Machine-learning estimates, not calculations

| Crystal | Theory | Work of interfacial separation [J/m²] |
|---|---|---|
| rhombohedral Cs2O (10-14) on a tetragonal CdZnTe2 (001) [zincblende (100)] substrate | ML-estimated r²SCAN+rVV10 | 0.39 |
| hexagonal Cd (0001) on a cubic NbRh3 (100) substrate | ML-estimated r²SCAN+rVV10 | 3.04 |